Neural-network predictions for possibly hypothetical materials (not simulated directly).

ML-HSE06+SOC gives the junction between In0.5Ga0.5As and Al0.375Ga0.625As0.375Sb0.625 on a (001) InP substrate (remark: this method failed a lab check) an electron barrier from the first layer into the second of 0.89 eV.
ML-HSE06+SOC predicts that Zn0.625Cd0.375S0.9375Te0.0625/AlAs0.125P0.875 on AlAs0.5P0.5(001) (remark: this method failed a lab check) has an electron barrier from the first layer into the second of 0.06 eV.
ML-HSE06+SOC predicts that the junction between In0.6875Al0.3125As0.75P0.25 and In0.5625Al0.4375As on a (001) InP substrate (remark: this method failed a lab check) has an electron barrier from the first layer into the second of 0.07 eV.
ML-HSE06+SOC gives the junction between In0.9375Ga0.0625As0.9375Sb0.0625 and In0.4375Al0.5625Sb on a (001) InAs substrate (remark: this method failed a lab check) an electron barrier from the first layer into the second of 1.34 eV.
ML-HSE06+SOC predicts that the junction between Si0.84375Ge0.15625 and Si0.15625Ge0.84375 on a (110) Ge substrate (remark: this method failed a lab check) has an electron barrier from the first layer into the second of 0.37 eV.
ML-HSE06+SOC gives the junction between In0.1875Ga0.8125As and ZnSe on a (001) GaAs substrate (remark: this method failed a lab check) an electron barrier from the first layer into the second of 0.31 eV.
ML-HSE06+SOC predicts that the junction between Al0.875Ga0.125P0.6875Sb0.3125 and AlP on a (001) InP substrate (remark: this method failed a lab check) has an electron barrier from the first layer into the second of -0.25 eV.
ML-HSE06+SOC predicts that the junction between GaAs0.5625P0.3125Sb0.125 and GaAs on a (001) GaAs substrate (remark: this method failed a lab check) has an electron barrier from the first layer into the second of -0.14 eV.
ML-HSE06+SOC gives the junction between In0.75Ga0.25As and In0.875Al0.125As0.1875P0.8125 on a (001) InP substrate (remark: this method failed a lab check) an electron barrier from the first layer into the second of 0.50 eV.
ML-HSE06+SOC gives InAs0.8125Sb0.1875/In0.25Al0.75Sb on InAs0.1875P0.8125(001) (remark: this method failed a lab check) an electron barrier from the first layer into the second of 1.03 eV.
ML-HSE06+SOC gives the junction between CdS0.875Se0.125 and AlAs on a (001) In0.375Al0.625As substrate (remark: this method failed a lab check) an electron barrier from the first layer into the second of 0.80 eV.
ML-HSE06+SOC gives the junction between In0.4375Ga0.5625Sb and In0.75Al0.0625Ga0.1875As on a (001) InP substrate (remark: this method failed a lab check) an electron barrier from the first layer into the second of -0.67 eV.
ML-HSE06+SOC gives the junction between Al0.3125Ga0.6875As and In0.625Ga0.375As0.5P0.5 on a (001) In0.75Al0.25As substrate (remark: this method failed a lab check) an electron barrier from the first layer into the second of -0.27 eV.
ML-HSE06+SOC gives the junction between In0.4375Ga0.5625P0.1875Sb0.8125 and AlSb on a (110) GaSb substrate (remark: this method failed a lab check) an electron barrier from the first layer into the second of 0.67 eV.
ML-HSE06+SOC gives In0.5Al0.5Sb/Zn0.8125Cd0.1875Te on InP(001) (remark: this method failed a lab check) an electron barrier from the first layer into the second of 0.36 eV.
ML-HSE06+SOC predicts that the junction between In0.375Ga0.625As0.5P0.5 and InAs0.5625P0.4375 on a (110) InP substrate (remark: this method failed a lab check) has an electron barrier from the first layer into the second of -0.02 eV.
ML-HSE06+SOC predicts that the junction between GaP and In0.25Al0.75P on a (001) GaAs substrate (remark: this method failed a lab check) has an electron barrier from the first layer into the second of -0.10 eV.
ML-HSE06+SOC gives the junction between In0.5Ga0.5P and In0.5Al0.3125Ga0.1875As0.8125P0.1875 on a (001) GaAs substrate (remark: this method failed a lab check) an electron barrier from the first layer into the second of -0.17 eV.
ML-HSE06+SOC gives the junction between Hg0.3125Zn0.4375Cd0.25S and CdS0.375Se0.375Te0.25 on a (001) GaAs substrate (remark: this method failed a lab check) an electron barrier from the first layer into the second of 0.12 eV.
ML-HSE06+SOC predicts that the junction between In0.125Al0.625Ga0.25N and In0.125Al0.25Ga0.625N on a (10−10) ZnO substrate (remark: this method failed a lab check) has an electron barrier from the first layer into the second of -0.34 eV.
ML-HSE06+SOC gives the junction between In0.75Ga0.25As0.8125Sb0.1875 and In0.5Al0.5As0.75Sb0.25 on a (001) AlAs0.6875Sb0.3125 substrate (remark: this method failed a lab check) an electron barrier from the first layer into the second of 0.66 eV.
ML-HSE06+SOC gives the junction between In0.8125Ga0.1875P and AlP on a (001) GaAs substrate (remark: this method failed a lab check) an electron barrier from the first layer into the second of -0.19 eV.
ML-HSE06+SOC predicts that Al0.9375Ga0.0625As0.75Sb0.25/Si0.6875Ge0.3125 on Hg0.25Cd0.75S(001) (remark: this method failed a lab check) has an electron barrier from the first layer into the second of -0.62 eV.
ML-HSE06+SOC predicts that the junction between GaAs and In0.0625Ga0.9375As0.6875P0.3125 on a (001) Si substrate (remark: this method failed a lab check) has an electron barrier from the first layer into the second of 0.04 eV.
ML-HSE06+SOC predicts that GaAs0.3125Sb0.6875/In0.9375Al0.0625As0.9375Sb0.0625 on GaSb(110) (remark: this method failed a lab check) has an electron barrier from the first layer into the second of -0.39 eV.
ML-HSE06+SOC gives the junction between AlAs0.4375Sb0.5625 and Al0.4375In0.5625Sb on a (001) InAs0.5P0.5 substrate (remark: this method failed a lab check) an electron barrier from the first layer into the second of 0.02 eV.
ML-HSE06+SOC predicts that the junction between In0.4375Ga0.5625As0.75P0.25 and InAs0.1875P0.8125 on a (001) InP substrate (remark: this method failed a lab check) has an electron barrier from the first layer into the second of 0.08 eV.
ML-HSE06+SOC predicts that the junction between In0.4375Al0.5Ga0.0625As0.75Sb0.25 and AlSb on a (001) GaSb substrate (remark: this method failed a lab check) has an electron barrier from the first layer into the second of 0.73 eV.
ML-HSE06+SOC gives InAs0.125P0.875/In0.625Al0.375As0.1875P0.8125 on InP(001) (remark: this method failed a lab check) an electron barrier from the first layer into the second of 0.47 eV.
ML-HSE06+SOC gives the junction between CdS0.125Te0.875 and Cd0.125Mg0.875Te on a (110) CdTe substrate (remark: this method failed a lab check) an electron barrier from the first layer into the second of 1.02 eV.
ML-HSE06+SOC predicts that In0.8125Ga0.1875As/AlAs on AlP(001) (remark: this method failed a lab check) has an electron barrier from the first layer into the second of 0.39 eV.
ML-HSE06+SOC gives the junction between In0.125Ga0.875As and GaAs0.5Sb0.5 on a (001) InP substrate (remark: this method failed a lab check) an electron barrier from the first layer into the second of 0.36 eV.